Rough figures, taken from calculations and perturbed at random

Calculations on the F–Ti complex (F$_{\mathrm{O}}$–Ti$_{\mathrm{Hf}}$) in monoclinic hafnium oxide [P2$_{1}$/c] with approximate HSE06 yield a transition level above valence band (0/-1) of 4.35 eV.
Calculations on C on O's site next to Zn on Ga's site in beta-Ga2O3 [C2/m] with approximate HSE06 yield a transition level above valence band (-1/-2) of 3.98 eV.